Estimates, from a fitted model

For each compound: ML-estimated band gap E_g [eV]; ML-estimated Debye temperature [K]; ML-estimated temperature of fusion [K]
MgAs0.2P0.8O3 6.15 585 1343
aluminum cesium selenide Al13Cs3Se21 3.35 203 1318
aluminum indium arsenide Al0.13In0.87As 0.68 252 1195
Dy3Al0.5SiS6.9Se0.1 2.55 305 1573
K0.992Lu0.896Pd0.2Gd0.03S2 2.23 257 1592
Ho2O1.85Sb0.15Se 2.74 320 2226
gadolinium cobalt iridium oxide Gd2CoIrO6 (P21/c, No. 14) 0.69 346 1769
scandium(III) hydride (ScH3) 2.38 708 1218
molybdenum tungsten fluoride Mo0.8W0.2F6 4.63 206 338
AsCd3ClSe4 2.20 177 973
NaPSe2 2.07 197 712
silver lithium palladium oxide Ag1.9Li0.1PdO2 0.58 198 1152
As2CuFeO8Rb (P21/c, No. 14) 2.18 341 1249
Li2Cd0.96Mg0.04GeS4 3.19 304 1160
strontium barium telluride Sr0.7Ba0.3Te 3.32 193 1877
Mg2Na2Se7Si2 3.00 221 973